monoclinic Co6Ga19 (C2/m, monoclinic)
functional: ML-DFT-r2SCAN
estimated band gap: 0.0 eV